Estimates from a network trained on simulations for known or invented materials (not simulated directly):

ML-r2SCAN+rVV10 run on triclinic C30H36Br2S2O4 (space group P-1) finished: hole mass = 8 m_e
ML-DFT-r2SCAN run on Ba3IrO6 (space group R-3) finished: hole mass = 7 m_e
ML-r2SCAN+rVV10 run on monoclinic chromium cesium sulfide (Cr2Cs3S3) (space group Pm) finished: hole mass = 7 m_e
ML-DFT-r2SCAN run on CaTiO3 (space group R-3m) finished: hole mass = 1.8 m_e